- Ta2Nb3Pd25Se5 [#38]: ML-r2SCAN meta-GGA Young's modulus E 101 GPa
- Ca2NiSc3In4 [#115]: ML-r2SCAN meta-GGA Young's modulus E 67 GPa
- CaGa2Te4 [#82]: ML-r2SCAN meta-GGA Young's modulus E 18.7 GPa
- ScPd2Sb [#139]: ML-r2SCAN meta-GGA Young's modulus E 93 GPa
- EuPtFe [#62]: ML-r2SCAN meta-GGA Young's modulus E 90 GPa
- HfTiCSe [P-6m2]: ML-DFT (PBEsol) Young's modulus E 299 GPa
- PdCu2Al8 [#71]: ML-r2SCAN meta-GGA Young's modulus E 121 GPa
- AgTi2Mn [#71]: ML-r2SCAN meta-GGA Young's modulus E 121 GPa
- Li2TiIr4Al [#123]: ML-DFT (PBEsol) Young's modulus E 281 GPa
- Tb7YZr6N14 [#148]: ML-r2SCAN meta-GGA Young's modulus E 360 GPa
- FrNdGeS4 [P21]: ML-r2SCAN meta-GGA Young's modulus E 32.1 GPa
- Sc4AuSnN2 [#187]: ML-DFT (PBEsol) Young's modulus E 174 GPa
- Y2Ir2Sn3 [C2/m]: ML-r2SCAN meta-GGA Young's modulus E 129 GPa
- TaAg4AsSe4S2 [#160]: ML-r2SCAN+rVV10 Young's modulus E 22.6 GPa
- Mn2RuSn [#225]: ML-r2SCAN meta-GGA Young's modulus E 135 GPa
- Li6CrO6 [#148]: ML-r2SCAN meta-GGA Young's modulus E 125 GPa
- Ba3Bi2(PO4)4 [#15]: ML-r2SCAN meta-GGA Young's modulus E 76 GPa
- Sm2ZnCuO6 [#146]: ML-r2SCAN+U Young's modulus E 147 GPa
- La4Mn2AlInS12 [#14]: ML-r2SCAN meta-GGA Young's modulus E 74 GPa
- Cd3Ga2Se6 [R-3m]: ML-r2SCAN meta-GGA Young's modulus E 38.6 GPa
- Ir11Cu6Si5 [#25]: ML-r2SCAN meta-GGA Young's modulus E 264 GPa
- Cd6Co2RuS12 [#12]: ML-r2SCAN meta-GGA Young's modulus E 71 GPa
- Li2Co(AsO4)F [Pnma]: ML-r2SCAN+U Young's modulus E 117 GPa
- AmScO2 [#123]: ML-r2SCAN meta-GGA Young's modulus E 179 GPa
- PaBC [#63]: ML-r2SCAN meta-GGA Young's modulus E 338 GPa
- Sn2TaF9 [#164]: ML-r2SCAN+rVV10 Young's modulus E 26.6 GPa
- Sr4Zr3Ga3Ni2Pd2 [#115]: ML-r2SCAN meta-GGA Young's modulus E 67 GPa
- Ca2Sb7Cl9O15 [C2/m]: ML-r2SCAN+rVV10 Young's modulus E 59 GPa
- Sm3Ta6CoSn4Ru6 [#166]: ML-r2SCAN meta-GGA Young's modulus E 192 GPa
- Tb5Al4Mg [#39]: ML-r2SCAN meta-GGA Young's modulus E 94 GPa
- Sc2Ta2Co2Si3C [#12]: ML-r2SCAN meta-GGA Young's modulus E 271 GPa
- LiCa2Ir6 [#225]: ML-r2SCAN meta-GGA Young's modulus E 156 GPa